# Machine-learning estimates

formula; symmetry; case; functional; remark; result
cubic Sc6Al2CO; Fm-3m; -; ML-HSE06; -; predicted bandgap energy 0.00 eV
orthorhombic PbHfS3; Pmm2; -; ML-r2SCAN+rVV10; -; formation energy -1.35 eV atom⁻¹
Mg2Sc2SiGePd2; Fm-3m; -; ML-r2SCAN; -; predicted bandgap energy 0.00 eV
amorphous Fe86Ir8Lu6 oxynitride with 44% N; -; -; ML-r2SCAN; a learned potential made the glass; static dielectric constant 17.8
monoclinic Pb2S5; C2; -; ML-r2SCAN; without LO-TO splitting; highest optical phonon frequency at Γ 528 1/cm
SrTiO3/CaSnO3 heterostructure (substrate: GdScO3(001)); -; -; an ML model of a dielectric-dependent hybrid with spin–orbit coupling; this method failed a lab check; conduction-band edge of CaSnO3 above that of SrTiO3 0.41 eV
tetragonal BaLaPd2; P4/mmm; (1 1 2) slab; ML-r2SCAN; -; E_vac − E_F 2.43 eV
amorphous Si72Ba22Al6 oxide; -; -; ML-r2SCAN+rVV10; a learned potential made the glass; formation energy per atom -3.10 eV atom⁻¹
OsO2(110) (rutile structure) with a Ru(0001) overlayer; -; -; ML-r2SCAN+rVV10; this method failed a lab check; work of separation 2.76 J m⁻²
Li2PuBr2I4; P42/mnm; -; ML-HSE06; -; predicted bandgap energy 1.41 eV
tetragonal K4OIBr; I4mm; (2 1 1) slab, from the bulk band edges; ML-HSE06; -; VBM depth below vacuum 3.12 eV
75GeO2·18MgO·7SnO2 glass; -; -; ML-r2SCAN+rVV10; a learned potential made the glass; mass density 4.19 g/cc
monoclinic RbLi(NO3)2; P21; arsenic substituting for oxygen (As_{O}); ML-r2SCAN with HSE06 band edges; further charges may be stable; acceptor ionization energy (0/-) 3.77 eV
tetragonal Sr7Bi3O2; I4/mmm; -; ML-r2SCAN; -; intrinsic resistivity at 300 K 93 μΩ·cm
AlxGa1−xSb (x = 0.0625)/GaP1−xSbx (x = 0.875) heterostructure (substrate: InAs(001)); -; -; ML-HSE06 with spin–orbit coupling; this method failed a lab check; valence-band edge of Al0.0625Ga0.9375Sb above that of GaP0.125Sb0.875 0.03 eV
β-Sc0.75In1.25O3/β-AlGaO3 on β-AlGaO3(−201); -; -; an ML model of a dielectric-dependent hybrid with spin–orbit coupling; this method failed a lab check; conduction-band edge of β-AlGaO3 above that of β-Sc0.75In1.25O3 0.91 eV
amorphous Ti75Si14Ba11 oxide; -; -; ML-r2SCAN with HSE06's shift; "a learned potential made the glass; this method failed a lab check"; predicted Tauc gap energy E_T 4.18 eV
Tl contact on c-BN(001); -; -; ML-r2SCAN; -; interfacial energy 5.07 J m⁻²
Al2TiO5; Pbam; (100) surface; ML-r2SCAN; -; surface energy σ 1.34 J m⁻²
monoclinic Ca5Sn2O8(SeO4); Pc; -; ML-r2SCAN; -; compression modulus 114 GPa
tetragonal SrAg2S2; P4/nmm; (1 1 2) slab; an ML model of the study of adsorption in HSE06 (starting from r2SCAN's structures); -; ΔE_H* (HSE06) 0.71 eV
HgCr2Se4; C2/m; -; ML-PBEsol; -; intrinsic resistivity at 300 K 103 μΩ·cm
monoclinic Cs2VAg5Se4S6; P21/m; -; ML-r2SCAN+rVV10; -; formation energy -0.51 eV atom⁻¹
Ca5Al2P6; Pbam; S on P's site; ML-r2SCAN with HSE06 band edges; further charges may be stable; (+/0) CTL above the VBM 0.86 eV
orthorhombic In2Ga3P3S3; Pmm2; (0 1 0) slab; ML-r2SCAN+rVV10; -; surface energy σ 0.75 J m⁻²
Pt2Zn9Mg; P4/mmm; -; ML-r2SCAN; -; unscreened plasma frequency 6.95 eV
monoclinic Al2Te2S; C2/m; -; ML-r2SCAN+rVV10; -; hole eff. mass 0.89 m₀
tetragonal Co2InGe; P4/mmm; -; ML-r2SCAN; -; G 55 GPa
Li50Si14C28O8 glass (mass density 2.504 g cm⁻³); -; -; ML-r2SCAN+rVV10; a learned potential made the glass; Young's modulus 121 GPa
orthorhombic MoGe2(001)/tetragonal Zn3P2(001) stack; -; -; ML-r2SCAN+rVV10; this method failed a lab check; work of separation 1.80 J m⁻²
tetragonal Sc13Co3; P4/mmm; (1 1 0) slab; an ML model of the study of adsorption in HSE06+D4 (starting from r2SCAN+rVV10's structures); -; S adsorption energy (HSE06+D4) -3.88 eV
orthorhombic Ag2ZnSiO4; Pmn21; germanium substituting for silicon (Ge_{Si}); ML-HSE06; further charges may be stable; acceptor ionization energy (0/-) 2.44 eV